# Machine-learning estimates for real and hypothetical materials

When P42/nmc ZrO2(001) on P42/mnm SnO2(100), fit 2 is calculated with ML-r2SCAN+rVV10 with HSE06 band edges, the valence offset (film less substrate) is -0.17 eV.

We ran ML-r2SCAN+rVV10 on KBa3US6 (P43) (temperature: 300) and found that its mean lattice thermal conductivity with one isotope of each element at 300 K by the Boltzmann equation in r2SCAN is 1.69 W/(m K).

We ran ML-DFT (r2SCAN) on the (100) surface of orthorhombic Mg3ZnIn4Sb4Te4 (No. 41) and found that its ionization energy is 5.14 eV.

When trigonal Sr9TiV2TeO18 (No. 163) is calculated with ML-DFT (r2SCAN), the mean electron effective mass is 9.3 m_e.

When monoclinic MnF5 (No. 15) is calculated with ML-r2SCAN+U+rVV10, the mean electron effective mass is 6.0 m_e.

When amorphous Zn53Hf24Si13La10 oxide is calculated with ML-DFT (r2SCAN) (remark: a learned potential made the glass), the static dielectric constant is 14.9.

We ran ML-DFT (r2SCAN) on Y6MnSi2Te14 (P3) (remark: without LO-TO splitting) and found that its highest zone-center phonon frequency is 390 cm-1.

We ran ML-r2SCAN+D3 on amorphous germanium-arsenic-antimony-sulfur (49 at.% Ge, 7 at.% As, 14 at.% Sb and 30 at.% S) (remark: a learned potential made the glass) and found that its formation energy is -0.05 eV/atom.

When InGaSb2(001) [zincblende (100)] with a Cu(111) overlayer is calculated with ML-r2SCAN+rVV10 with HSE06 band edges (remark: this method failed a lab check), the electron barrier is 0.08 eV.

We ran ML-r2SCAN+rVV10 on amorphous Nb12.9W7.5La7.2Si2.4O70.1 (remark: a learned potential made the glass) and found that its Young's modulus is 52.5 GPa.

We ran ML-DFT (r2SCAN) on Cl in hcp Co at 800 K and found that its free energy of segregation to grain boundaries is -1.09 eV.

When a dilute Mo solute in Ti (P63/mmc) is calculated with ML-DFT (r2SCAN), the heat of solution from its element is 0.59 eV.